Compound & Theory & Remark & Hole barrier [eV] \\
\hline
Ag(111) contact on HgCdTe$_2$(100) [zincblende (110)] & ML-r²SCAN+rVV10 with HSE06 band edges & this method failed a lab check & 0.66 \\
Pd$_2$Ge(10-10) contact on BaZrO$_3$(100) & ML-r²SCAN+rVV10 with HSE06 band edges & this method failed a lab check & 3.05 \\
Pm-3m MgPd(111) on F-43m InAs(111)A & ML-r²SCAN+rVV10 with HSE06 band edges & this method failed a lab check & 0.46 \\
NiS(02-21) contact on Ba$_3$TiS$_5$(001) & ML-r²SCAN+rVV10 with HSE06 band edges & this method failed a lab check & 0.79 \\
FeRh(100) contact on CaS(100) & ML-r²SCAN+rVV10 with HSE06 band edges & this method failed a lab check & 2.60 \\
TiW(100) [bcc (100)] contact on Y$_2$GeO$_5$(20-1) & ML-r²SCAN+rVV10 with HSE06 band edges & this method failed a lab check & 4.81 \\
hexagonal YSi$_2$(10-11) contact on YBO$_3$(100) & ML-r²SCAN+rVV10 with HSE06 band edges & this method failed a lab check & 4.39 \\
Hf(10-11) contact on KHoS$_2$(10-14) & ML-r²SCAN+rVV10 with HSE06 band edges & this method failed a lab check; 4f levels left out & 2.84 \\
Co$_2$Si(001) contact on RhF$_3$(10-14) & ML-r²SCAN+rVV10 with HSE06 band edges & this method failed a lab check & 1.71 \\
Cr$_3$Si(110) contact on InGaZnO$_4$(11-20) & ML-r²SCAN+rVV10 with HSE06 band edges & this method failed a lab check & 3.08 \\
tetragonal YSi$_2$(103) contact on Bi$_2$Se$_3$(0001) & ML-r²SCAN+rVV10 with HSE06 band edges & this method failed a lab check & 1.13 \\
LaZn(110) contact on Sr$_2$ZnN$_2$(001) & ML-r²SCAN+rVV10 with HSE06 band edges & this method failed a lab check & 1.35 \\
hexagonal YSi$_2$(10-10) contact on CdTe(110) & ML-r²SCAN+rVV10 with HSE06 band edges & this method failed a lab check & 0.94 \\
SrHg(100) contact on K$_2$S$_3$(100) & ML-r²SCAN+rVV10 with HSE06 band edges & this method failed a lab check & 1.71 \\
Ni(111) contact on MgAl$_2$O$_4$(100) & ML-r²SCAN+rVV10 with HSE06 band edges & this method failed a lab check & 4.15 \\
TaP(101) contact on MoSe$_2$(0001) & ML-r²SCAN+rVV10 with HSE06 band edges & this method failed a lab check & 0.87 \\
ZrSi$_2$(010) contact on NiO(100) & ML-r²SCAN+rVV10 with HSE06 band edges & this method failed a lab check & 2.41 \\
LuMg(100) contact on ScCl$_3$(0001) & ML-r²SCAN+rVV10 with HSE06 band edges & this method failed a lab check & 4.47 \\
PtSe$_2$(0001) contact on In$_2$O$_3$(110) & ML-r²SCAN+rVV10 with HSE06 band edges & this method failed a lab check & 1.77 \\
LaRu$_2$(100) contact on ScPO$_4$(110) & ML-r²SCAN+rVV10 with HSE06 band edges & this method failed a lab check & 5.18 \\
CoGa(110) contact on BaTe(100) & ML-r²SCAN+rVV10 with HSE06 band edges & this method failed a lab check & 1.54 \\
P63/mcm Zr5Si3(0001) on Fm-3m BaO(100) & ML-r²SCAN+rVV10 with HSE06 band edges & this method failed a lab check & 3.16 \\
PtSn(10-10) contact on CaSrTi$_2$O$_6$(110) (I4mm) [perovskite (100)] & ML-r²SCAN+rVV10 with HSE06 band edges & this method failed a lab check & 3.18 \\
Fm-3m TaC(100) on R-3c AlF3(01-12) & ML-r²SCAN+rVV10 with HSE06 band edges & this method failed a lab check & 8.26 \\